Values estimated by a neural network for real and hypothetical materials (not simulated directly)

Within ML-r2SCAN and r2SCAN+rVV10, Na₂BiSbSe₄ (space group Imma) is found to have a static dielectric constant of 85. AgInAl₄Te₈ (space group C2) was studied in ML-r2SCAN meta-GGA, where its hole mass equals 0.79 m_e.